Estimates from a network trained on simulations for possibly hypothetical materials.

Crystal & Symmetry & Case & Theory & Remark & Result \\
\hline
CaGeN$_{2}$ & Pna2$_{1}$ & (120) face & an ML model of the study of adsorption in HSE06 (starting from r²SCAN's structures) & - & adsorption energy of O by HSE06 0.6 eV \\
Ti4Se5H6 & P21/m & - & ML-r2SCAN & - & estimated band gap 0.0 eV \\
NiHgSi$_{2}$O$_{6}$ & Cm & - & ML-DD-RSH-CAM with spin-orbit coupling & - & estimated band gap 5.2 eV \\
Ta2B on diamond(110) & - & - & ML-r²SCAN with HSE06 band edges & this method failed a lab check & electron barrier 4.3 eV \\
ScHfN2 & P-3m1 & - & ML-r2SCAN & - & estimated band gap 0.0 eV \\
a-SiO$_{2}$/a-HfO$_{2}$ interface with Ga–Sc oxide interlayer (cation ratio 75:25) & - & - & ML-r2SCAN & a learned potential made the glass; this method failed a lab check; the HfO2 is largely crystalline & threshold shift 0.05 V \\
Ti$_{4}$SnPbO$_{12}$ & Pnnm & - & ML-r²SCAN+rVV10 & - & estimated band gap 1.8 eV \\
a-SiBTiO$_{x}$N$_{y}$ (Si:B:Ti = 58:32:10, O:N = 50:50) & - & - & ML-r2SCAN & a learned potential made the glass & static dielectric constant 6.7 \\
ErBi/Si(100) Schottky junction, with segregated B & - & - & ML-r²SCAN with HSE06 band edges & this method failed a lab check; 4f levels left out & electron barrier 0.4 eV \\
orthorhombic Mo$_{2}$C(010) contact to monoclinic ScAl$_{3}$N$_{4}$(010) [wurtzite (11-20)] & - & - & ML-r²SCAN+rVV10 with HSE06 band edges & this method failed a lab check & electron barrier 2.1 eV \\
LuZn$_{3}$P$_{3}$ & P6$_{3}$/mmc & - & ML-r²SCAN+rVV10 & - & mean electron effective mass 0.5 electron masses \\
a-Al$_{2}$O$_{3}$ with an Al$_{3}$Ti metal gate, interfacial oxygen 2 nm⁻² & - & - & ML-r2SCAN & a learned potential made the glass & unrelaxed work of separation 1.8 J/m² \\
La in Ni at 750 K & - & - & ML-r2SCAN & - & free energy of segregation to grain boundaries -2.2 eV \\
LaTe/GaP(100) Schottky junction & - & - & ML-r2SCAN & - & interface energy 0.3 J/m² \\
a-Si$_{0.48}$Sc$_{0.43}$La$_{0.09}$O$_{1.74}$ & - & - & an ML model of a learned potential & - & density 3.3 g/cm³ \\
V in Ta at 900 K & - & - & ML-r2SCAN & - & free energy of segregation to grain boundaries -0.4 eV \\
Cs$_{6}$SiPbF$_{12}$ & P1 & - & ML-r2SCAN & - & formation energy -3.1 eV per atom \\
K$_{8}$OBr$_{3}$I$_{3}$ & R$\bar{3}$m & - & ML-r²SCAN+rVV10 & - & formation energy -1.7 eV per atom \\
Mg$_{18}$CdHgSbS$_{19}$ & P$\bar{1}$ & - & ML-r2SCAN & - & estimated band gap 0.4 eV \\
yttrium orthovanadate & I4$_{1}$/a & Au$_{Y}$ defect & an ML model of the study of a defect (r²SCAN, against HSE06's band edges) & further charges may be stable & defect's formation energy in mid-gap, under the growth that favours it 2.5 eV \\
Rb$_{4}$TlPCl$_{12}$ & P4/mmm & - & ML-r²SCAN+rVV10 & - & estimated band gap 1.1 eV \\
La$_{3}$Pd$_{4}$Ni$_{4}$ & Immm & (001) face & ML-r2SCAN & - & surface energy 1.3 J/m² \\
interface between a-Sc$_{0.7}$Y$_{0.3}$O$_{1.5}$ and InAs & - & - & ML-r²SCAN with hybrid band edges & a learned potential made the glass; this method failed a lab check & electron barrier 3.4 eV \\
GeNb$_{2}$O$_{5}$ & P2$_{1}$/c & - & ML-r2SCAN & - & hole mass 2.0 m_e \\